Estimates, from a fitted model

Columns: ML-estimated bandgap [eV]; ML-estimated Debye characteristic temperature [K]
In₁.₉₈Mo₀.₀₂O₃ (indium molybdenum oxide) 3.15, 420
Cu₂Mo₃S₄ (copper molybdenum sulfide) 0.88, 320
CsZr₆S₄Br₁₁ 1.07, 170
Y₂HfTe₅ (yttrium hafnium telluride) 0.32, 210
YBrO 5.78, 260
AgZnAsS₃ 2.12, 240
CsSn₀.₈Ge₀.₂IBr₂ 1.65, 130
Ba₂MnGe₂S₆O 3.15, 240
AgBiTeO 0.54, 180
H₆FeC₄S₆ 2.55, 250
CaCu₂Ge₀.₂Sn₀.₈Se₄ 1.51, 220
Tm2Hg0.95Be0.05S4 2.02, 210
NaC₀.₉₉S₀.₉₉N₀.₉₉I₀.₀₁ 4.75, 220
Pt₀.₁Ge₀.₉Si 0.77, 410
Sb₂H₁₅N₆F₇ 5.12, 270
K₃Ta₂SbS₁₁ 2.13, 200
ErBiSe₂O₉ 3.73, 310
NaLa₂Ta₀.₉₅Ru₀.₀₅O₆ 2.73, 360
Na₃SbB₀.₀₅₆Al₀.₀₀₂₉O₄.₀₈₉ 3.77, 450
K0.75Na2.25PS2Se2 3.00, 210
In₇GaAs₈ (indium gallium arsenide) 0.49, 250
SmCrSe₃ (samarium chromium selenide) 0.66, 270
Zn0.91Co0.09Se 2.55, 260
TeS3 1.99, 170